Estimated by a model fitted to DFT

Cu (111) on top of NbB (001) / ML-estimated r2SCAN+rVV10 / ideal work of separation (W$_{sep}$): 3.56 J m⁻²
TaTe$_{4}$ (100) on top of Ta$_{2}$C (10-10) / ML-estimated r2SCAN+rVV10 / ideal work of separation (W$_{sep}$): 2.65 J m⁻²
SrHg (111) on top of Hf$_{3}$Al$_{3}$C$_{5}$ (0001) / ML-estimated r2SCAN+rVV10 / ideal work of separation (W$_{sep}$): 1.9 J m⁻²
BaAgP (10-10) on top of MgV$_{2}$O$_{6}$ (001) / ML-estimated r2SCAN+rVV10 / ideal work of separation (W$_{sep}$): 0.83 J m⁻²
YGe (010) on top of V (110) / ML-estimated r2SCAN+rVV10 / ideal work of separation (W$_{sep}$): 3.57 J m⁻²
Ac (100) on top of TmIn$_{3}$ (100) / ML-estimated r2SCAN+rVV10 / ideal work of separation (W$_{sep}$): 1.92 J m⁻²
Sn (101) on top of PtCoO$_{2}$ (0001) / ML-estimated r2SCAN+rVV10 / ideal work of separation (W$_{sep}$): 4.19 J m⁻²
Nb$_{3}$Al$_{2}$C (100) on top of bcc W (100) / ML-estimated r2SCAN+rVV10 / ideal work of separation (W$_{sep}$): 6.07 J m⁻²
P-421c Pd4Se(110) on Fm-3m Ir(100) / ML-estimated r2SCAN+rVV10 / ideal work of separation (W$_{sep}$): 4.34 J m⁻²
LiI (111) on top of Ag$_{2}$BaSnS$_{4}$ (100) / ML-estimated r2SCAN+rVV10 / ideal work of separation (W$_{sep}$): 0.53 J m⁻²
Hf$_{3}$Al$_{3}$C$_{5}$ (0001) on top of MgTiO$_{3}$ (0001) / ML-estimated r2SCAN+rVV10 (remark: this method failed a lab check: work of separation) / ideal work of separation (W$_{sep}$): 2.19 J m⁻²
cubic C (110) on top of Ba$_{2}$ZrO$_{4}$ (110) / ML-estimated r2SCAN+rVV10 / ideal work of separation (W$_{sep}$): 1.49 J m⁻²
Pt$_{2}$B (0001) on top of ZrTe$_{2}$ (0001) / ML-estimated r2SCAN+rVV10 / ideal work of separation (W$_{sep}$): 1.25 J m⁻²
P63/mmc AuSn(10-10) on P63/m Nb3Se4(11-20) / ML-estimated r2SCAN+rVV10 / ideal work of separation (W$_{sep}$): 0.7 J m⁻²
Pt (111) on top of YI$_{3}$ (0001) / ML-estimated r2SCAN+rVV10 (remark: this method failed a lab check: work of separation) / ideal work of separation (W$_{sep}$): 0.59 J m⁻²
La (001)–rutile-structured OsO$_{2}$ (110) interface / ML-estimated r2SCAN+rVV10 (remark: this method has passed no lab check, and failed one on pairs that react) / separation work: 4.59 J m⁻²